Estimates for ideal, clean interfaces

[surrogate r²SCAN+rVV10] cubic TiRu(100) grown on rhombohedral HgIn(11-20): work of separation = 3.17 J/m²
[surrogate r²SCAN+rVV10] Pm-3m NbIr3(111) on R-3m Bi(01-12): work of separation = 2.63 J/m²
[surrogate r²SCAN+rVV10] tetragonal Pd4Se(100) grown on monoclinic ZrTe3(001): work of separation = 1.69 J/m²
[surrogate r²SCAN+rVV10] orthorhombic LaAsTe(101) grown on orthorhombic SrH2(011): work of separation = 0.95 J/m²
[surrogate r²SCAN+rVV10] rhombohedral RbLaSe2(10-14) grown on chalcopyrite CuInTe2(110): work of separation = 0.41 J/m²
[surrogate r²SCAN+rVV10] tetragonal W2B(101) grown on hexagonal Ti5Si3(10-11): work of separation = 5.22 J/m²
[surrogate r²SCAN+rVV10] kagome CoSn(0001) grown on trigonal HfTe2(0001): work of separation = 0.87 J/m²
[surrogate r²SCAN+rVV10] hexagonal WN(10-10) grown on fcc Al(110): work of separation = 2.05 J/m²
[surrogate r²SCAN+rVV10] orthorhombic CsS(010) grown on rhombohedral RbLaSe2(0001): work of separation = 0.17 J/m²
[surrogate r²SCAN+rVV10] bcc Na(111) grown on orthorhombic CaCl2(010) (remark: this method failed a lab check: work of separation): work of separation = 0.27 J/m²
[surrogate r²SCAN+rVV10] orthorhombic CaTi2O4(021) grown on trigonal Ta2C(01-11): work of separation = 3.45 J/m²
[surrogate r²SCAN+rVV10] rock-salt InTe(100) grown on orthorhombic Sr3As4(010) (remark: this method failed a lab check: work of separation): work of separation = 0.64 J/m²
[surrogate r²SCAN+rVV10] c-BN(110) grown on HfO2(010) (Pbca): work of separation = 1.57 J/m²
[surrogate r²SCAN+rVV10] trigonal Co2AlSi2(11-20) grown on cubic Ir(111): work of separation = 4.6 J/m²
[surrogate r²SCAN+rVV10] Fm-3m NiSi2(110) on R-3m LaCuO2(11-20) (remark: this method failed a lab check: work of separation): work of separation = 0.93 J/m²
[surrogate r²SCAN+rVV10] orthorhombic Co2Si(100) grown on cubic ThN(100): work of separation = 3.91 J/m²
[surrogate r²SCAN+rVV10] P63/mcm Y5Si3(0001) on Im-3m Ta(111): work of separation = 3.89 J/m²
[surrogate r²SCAN+rVV10] hexagonal ZrNi3(10-10) grown on cubic C(111) (remark: this method failed a lab check: work of separation): work of separation = 4.94 J/m²
[surrogate r²SCAN+rVV10] R-3 CaPtF6(01-12) on P3121 GeO2(10-10): work of separation = 1.56 J/m²
[surrogate r²SCAN+rVV10] trigonal ZrS2(0001) grown on orthorhombic GeS(100): work of separation = 0.33 J/m²
[surrogate r²SCAN+rVV10] tetragonal CoPt(101) grown on tetragonal FeGa3(111) (remark: this method failed a lab check: work of separation): work of separation = 2.95 J/m²
[surrogate r²SCAN+rVV10] tetragonal CrO2(100) grown on tetragonal SnF4(001) (remark: this method failed a lab check: work of separation): work of separation = 0.8 J/m²
[surrogate r²SCAN+rVV10] hexagonal Mg(10-10) grown on fluorite-type NiSi2(110): work of separation = 1.71 J/m²
[surrogate r²SCAN+rVV10] tetragonal MoO2(001) grown on hexagonal TiSe(10-10): work of separation = 1.75 J/m²
[surrogate r²SCAN+rVV10] cubic Ir(100) grown on cubic HoTe(100): work of separation = 3.24 J/m²
[surrogate r²SCAN+rVV10] Pm-3m YPd3(110) on Pnma SrZrO3(010) (remark: this method failed a lab check: work of separation): work of separation = 1.83 J/m²
[surrogate r²SCAN+rVV10] C15 YPt2(110) grown on hexagonal Ru(0001): work of separation = 3.65 J/m²
[surrogate r²SCAN+rVV10] Pm-3m TmIn3(110) on Pnma PrScO3(100) (remark: this method failed a lab check: work of separation): work of separation = 1.37 J/m²
[surrogate r²SCAN+rVV10] cubic ScB12(110) grown on fcc Au(100): work of separation = 2.87 J/m²
[surrogate r²SCAN+rVV10] Mo(110) bonded to Si-terminated Mo5Si3(110) (remark: this method has passed no lab check, and failed one on pairs that react): work of separation = 4.17 J/m²
[surrogate r²SCAN+rVV10] Fm-3m HfC(100) on Cmcm Nb2B3(010): work of separation = 5.31 J/m²
[surrogate r²SCAN+rVV10] In(101) bonded to Si-terminated RuSi(111) (remark: this method has passed no lab check, and failed one on pairs that react): work of separation = 1.6 J/m²